interface between crystalline IrMo and a-HfSiO4, with 4.5 O/nm² at the interface by ML-DFT (r2SCAN) (remark: a learned potential made the glass) → work per unit area to separate the interface without relaxation 1.6 J/m^2
interface between Tl3Mo and a-HfO2 by ML-DFT (r2SCAN) (remark: a learned potential made the glass) → work per unit area to separate the interface without relaxation 0.4 J/m^2
interface between Bi3Ir and a-Al2O3, with 4.5 O/nm² at the interface by ML-DFT (r2SCAN) (remark: a learned potential made the glass) → work per unit area to separate the interface without relaxation 1.6 J/m^2
interface between crystalline Ti and a-SiO2 by ML-DFT (r2SCAN) (remark: a learned potential made the glass) → work per unit area to separate the interface without relaxation 3.6 J/m^2
interface between Zr3Hf and a-Al2O3, with 2 O/nm² at the interface by ML-DFT (r2SCAN) (remark: a learned potential made the glass) → work per unit area to separate the interface without relaxation 3.3 J/m^2
interface between CdTi and a-HfO2 by ML-DFT (r2SCAN) (remark: a learned potential made the glass) → work per unit area to separate the interface without relaxation 2.1 J/m^2
Bi3Cu on amorphous HfSiO4 by ML-DFT (r2SCAN) (remark: a learned potential made the glass) → work per unit area to separate the interface without relaxation 0.1 J/m^2
interface between crystalline Hf3BaN4 and a-ZrO2, with 4.5 O/nm² at the interface by ML-DFT (r2SCAN) (remark: a learned potential made the glass) → work per unit area to separate the interface without relaxation 4.6 J/m^2
IrTl on amorphous ZrO2 by ML-DFT (r2SCAN) (remark: a learned potential made the glass) → work per unit area to separate the interface without relaxation 0.3 J/m^2
crystalline W3ZrC4 on amorphous HfO2 by ML-DFT (r2SCAN) (remark: a learned potential made the glass) → work per unit area to separate the interface without relaxation 1.8 J/m^2
interface between crystalline Ta3TiN4 and a-Al2O3, with 7 O/nm² at the interface by ML-DFT (r2SCAN) (remark: a learned potential made the glass) → work per unit area to separate the interface without relaxation 3.9 J/m^2
interface between Re3Be and a-ZrO2 by ML-DFT (r2SCAN) (remark: a learned potential made the glass) → work per unit area to separate the interface without relaxation 3.1 J/m^2
interface between crystalline WAlC2 and a-HfSiO4 by ML-DFT (r2SCAN) (remark: a learned potential made the glass) → work per unit area to separate the interface without relaxation 1.3 J/m^2
crystalline Tc3TiN4 on amorphous HfSiO4 with 2 O/nm² between them by ML-DFT (r2SCAN) (remark: a learned potential made the glass) → work per unit area to separate the interface without relaxation 2.0 J/m^2
interface between Al3Tc and a-ZrO2 by ML-DFT (r2SCAN) (remark: a learned potential made the glass) → work per unit area to separate the interface without relaxation 2.0 J/m^2
IrIn on amorphous Al2O3 by ML-DFT (r2SCAN) (remark: a learned potential made the glass) → work per unit area to separate the interface without relaxation 0.7 J/m^2